Estimates, from a fitted model

# ML-estimated highest Raman-active frequency [cm⁻¹]
Ge6SnH24NiSe12N6: 2318
Ba2MnRuO6: 705
InSn2: 118
Te4P3F21: 845
NaSrCdO4: 754
Mg0.4Eu0.6CS3: 981
Sr2CaOsO6: 768
RbNaMo2O7 (space group P21/c): 978